{"formula": "Mg4GaSnHg2Se2S6", "sg": "No. 8", "xc": "ML-GW (G0W0@HSE06)", "predicted band gap [eV]": 1.18}
{"formula": "lithium cesium molybdenum chloride LiCs2MoCl6", "sg": "No. 2", "xc": "ML-HSE06", "predicted band gap [eV]": 3.42}
{"formula": "GeLa4SiO7(BO3)2", "sg": "No. 1", "xc": "ML-HSE06", "predicted band gap [eV]": 6.25}
{"formula": "cadmium indium telluride Cd3In2Te6", "sg": "No. 5", "xc": "ML-DD-RSH-CAM with spin-orbit coupling", "predicted band gap [eV]": 1.54}